ML-r²SCAN+rVV10 predicts that the cesium lanthanum sulfide CsLa2S3 (space group #164) has a shear modulus of 27 GPa.

ML-r2SCAN predicts that Ba4In2Ga5Si2Au6 (space group P2/m) has an estimated band gap of 0.0 eV.

ML-RPBE gives the (0001) surface of RhGeO2 (space group R-3m) an adsorption energy of H by RPBE of -0.4 eV.

ML-r2SCAN gives the cesium titanium selenide Cs2TiSe3 (space group #63) a formation energy of -1.5 eV/atom.

ML-r²SCAN+U gives the cadmium cobalt oxide CdCoO3 (space group #12) an estimated band gap of 1.0 eV.

ML-HSE06 predicts that the (11-20) Ba6ScGaB6O18 surface (space group #148) (from the bulk band edges) has an ionization potential of 4.6 eV.

ML-r²SCAN+rVV10 with HSE06 band edges gives SrTiO3(100) (Pm-3m) on a SrGeO3(10-1) (C2/c) substrate a valence offset (film less substrate) of 1.3 eV.

ML-HSE06 predicts that F on the S site in InCdPS (space group #160) (remark: further charges may be stable) has a transition level above valence band (0/-1) of 1.5 eV.

ML-r²SCAN with hybrid band edges predicts that the interface between amorphous Al0.5Si0.5Te1.07N0.46 and Ge (remark: a learned potential made the glass; this method failed a lab check) has an electron barrier of 1.7 eV.

an ML model of a dielectric-dependent hybrid + spin-orbit coupling predicts that the β-In0.25Al0.75GaO3–β-In2O3 heterointerface, coherently strained to (−201)-oriented β-Al1.5In0.5O3 (remark: this method failed a lab check) has an electron barrier from the first layer into the second of -1.4 eV.

ML-r2SCAN predicts that non-crystalline Ca16.4Zr8.4Si8La7.2O60 (remark: a learned potential made the glass) has a static dielectric constant of 16.

ML-r2SCAN gives SbV/amorphous Al2O3 (remark: a learned potential made the glass; this method failed a lab check) an effective work function of 4.6 eV.

ML-r²SCAN+U gives the magnesium chromium oxide Mg3Cr2O7 (space group #36) an electron effective mass of 11 m_e.

ML-r²SCAN with HSE06 band edges gives a CoSi/β-Ga2O3(010) Schottky junction (remark: this method failed a lab check) an electron barrier of 0.5 eV.

ML-r²SCAN with HSE06's shift predicts that non-crystalline TaGaTeS (atomic ratio Ta:Ga:Te:S = 31:14:28:27) (remark: a learned potential made the glass; this method failed a lab check) has an estimated Tauc gap of 1.7 eV.

an ML model of an optimally tuned hybrid with spin-orbit coupling predicts that Sc2AsSiSe4 (space group #164) has an estimated band gap of 0.9 eV.

ML-r²SCAN+rVV10 gives non-crystalline Ta24.6Ca6.9O68.5 (remark: a learned potential made the glass) a density of 7.0 g/cm³.

ML-r²SCAN+rVV10 gives Si6Na5BF2O2 (space group #14) a hole mass of 0.8 m_e.

ML-r²SCAN+rVV10 gives the PdTeSe bilayer (remark: this method failed a lab check) a work of separation of 0.60 J/m².

ML-r²SCAN+rVV10 with HSE06 band edges gives Ru7B3(0001) (P63mc)/CaNb2O4(010) (Pbcm) (remark: this method failed a lab check) an electron barrier of 2.0 eV.

ML-r2SCAN predicts that Ru2SnPtCa2O10 (space group #2) has a bulk modulus of 126 GPa.

ML-r²SCAN+rVV10 gives the thulium sulfide Tm10S19 (space group #86) a mean lattice thermal conductivity with one isotope of each element at 300 K by the Boltzmann equation in r2SCAN of 2.6 W/(m K).

ML-r2SCAN gives intermetallic BaIr3Ga2 (space group #191) a plasma frequency of 5.2 eV.

ML-r²SCAN with HSE06 band edges predicts that S on N's site in Ca3FeN3 (space group P4/mmm) (in the growth that favours it most) (remark: further charges may be stable) has a formation energy with Fermi level in mid gap of 1.4 eV.